Approximate values from a learned model for materials that may not exist:

Calculations on Pt(001) on top of CeO2(111) with ML-r²SCAN+rVV10 with HSE06 band edges yield a φ_Bn of 0.96 eV.
Calculations on the (110) facet of orthorhombic Co3GaS (Pnma, #62) with ML-r²SCAN yield an electron work function of 4.65 eV.
Calculations on Si0.75Ge0.25/Si0.8125Ge0.1875 on Si0.78125Ge0.21875(001) with ML-HSE06+SOC (remark: this method failed a lab check) yield a conduction band offset E_c(second layer) − E_c(first layer) of -0.04 eV.
With ML-r²SCAN, we obtain for Mg2Zr5Ti5Co4Ir4 (P4/mmm) a predicted E_gap of 0.00 eV.
Calculations on a-Ti-Ga-O-N (cation ratio Ti:Ga = 65:35, N/(N+O) = 0.09) with an ML model of a learned potential yield a ρ of 4.44 g/cm3.
Calculations on a-Ta0.39Si0.36Sr0.25Ox with ML-r²SCAN (remark: a learned potential made the glass) yield a predicted bandgap energy with band tails included of 3.97 eV.
Calculations on monoclinic Cs2GaP3O10 (P2_1/c, #14) with ML-r²SCAN yield a m_e* of 0.52 m₀.
Calculations on the (101) facet of monoclinic CoGaAl2O6 (P2_1/m, #11) with ML-r²SCAN yield a surface formation energy of 1.50 J/m2.
With ML-HSE, we obtain for Cl on the O site (Cl_{O}) in monoclinic Ca2Ta2O7 (C2/m, #12) (remark: further charges may be stable) an acceptor ionization energy (0/-) of 5.41 eV.
With ML-r²SCAN, we obtain for tetragonal Ba2ZrAl2 (P4/mbm, #127) a predicted E_gap of 0.00 eV.
Calculations on ML Bi2Se3/TiSe2 with ML-r²SCAN+rVV10 with HSE06 band edges (remark: this method failed a lab check) yield a φ_Bn of 0.00 eV.
Calculations on the (10-1) facet of triclinic TaNb6PdS (P1, #1) with ML-rev-vdW-DF2 yield an electron work function of 3.95 eV.
Calculations on tetragonal YCu3O6 (I4_1/a, #88) with ML-r²SCAN yield a static relative permittivity of 14.6.
Calculations on cubic GaFeRu2 (Fm-3m, #225) with ML-r²SCAN yield an unscreened plasma frequency of 4.38 eV.
Calculations on a-Zr0.62Ca0.38Ox with ML-r²SCAN (remark: a learned potential made the glass) yield a low-frequency dielectric constant of 19.3.
With ML-DD-RSH-CAM, we obtain for O on the Sb site (O_{Sb}) in orthorhombic NaCaSb (Pnma, #62) (remark: further charges may be stable) a donor level (+/0) above E_v of 1.08 eV.
With ML-r²SCAN with HSE06's shift, we obtain for a-TaBOx (Ta:B = 81:19) (remark: a learned potential made the glass; this method failed a lab check) a predicted Tauc bandgap E_g of 4.73 eV.
Calculations on F on the O site (F_{O}) in orthorhombic Ga4SnO7 (Pmn2_1, #31) (in the growth environment that most promotes this defect) with ML-r²SCAN with HSE06 band edges (remark: further charges may be stable) yield a formation energy (E_F = E_g/2) of 0.17 eV.
With ML-r²SCAN+rVV10 with HSE06 band edges, we obtain for Cmcm YSi(111) on Fm-3m CaTe(100) (remark: this method failed a lab check) a φ_Bn of 0.65 eV.
With ML-r²SCAN+rVV10 with HSE06 band edges, we obtain for hexagonal Ta2AlC(0001) on trigonal CaMg2N2(0001) (remark: this method failed a lab check) a φ_Bn of 2.17 eV.
Calculations on monoclinic Sr4Mn6ZnNi3P2O28 (P2_1/c, #14) with ML-HSE yield a predicted E_gap of 2.05 eV.
With ML-r²SCAN, we obtain for the (110) surface of Ni3CoO4 (I4/mmm) an E_vac − E_VBM of 4.17 eV.
Calculations on Au(111) on top of BaO(001) with ML-r²SCAN+rVV10 (remark: this method failed a lab check) yield a reversible work per unit area to separate the interface into two free surfaces of 0.80 J/m2.
With ML-r²SCAN with hybrid band edges, we obtain for the a-Ti0.7Si0.3Al2/4H-SiC interface (remark: a learned potential made the glass; this method failed a lab check) a conduction band offset (insulator minus the semiconductor) of 0.11 eV.